ML-r2SCAN gives Mg3Pb (#221) a ρ of 4.99 g/cc. ML-r2SCAN gives Na2Ti3Pb2 (P-42c) a ρ of 5.95 g/cc. ML-r²SCAN+rVV10 gives Fr6Cd3SiPSe8 (P21/c) a ρ of 5.67 g/cc. ML-r2SCAN predicts that MgAu3 (#139) has a ρ of 14.8 g/cc. ML-HSE06 predicts that SrSc2S2Se2 (Fddd) has a ρ of 3.89 g/cc. ML-r2SCAN gives ThCr2B6 (#71) a ρ of 7.79 g/cc. ML-r²SCAN+rVV10 predicts that Sr2Th (#186) has a ρ of 4.96 g/cc. ML-r2SCAN gives La3Ti12Cu2Pt4 (#65) a ρ of 7.95 g/cc. ML-r2SCAN predicts that Ba3W2As4 (#63) has a ρ of 6.87 g/cc. ML-r2SCAN predicts that K3Rb3U2Mo4O21 (P-1) has a ρ of 4.33 g/cc. ML-r2SCAN predicts that BaLi2TiS4 (#121) has a ρ of 2.90 g/cc. ML-r2SCAN gives Zr(SO3)2 (#205) a ρ of 2.89 g/cc. ML-r²SCAN+rVV10 gives Sr2Sb2Te3 (R-3m) a ρ of 5.17 g/cc. ML-r2SCAN gives Sr6AlBi2O12 (#12) a ρ of 6.26 g/cc. ML-r2SCAN predicts that Ca2LaTaO6 (R-3) has a ρ of 5.73 g/cc. ML-r2SCAN gives LaV2Fe3CoPd5 (#191) a ρ of 8.94 g/cc.